{"compound": "TiAl(101) on W5Si3(101) (W5Si3 structure)", "method": "ML-r²SCAN+rVV10", "remark": "this method failed a lab check", "work of separation [J m⁻²]": 4.02}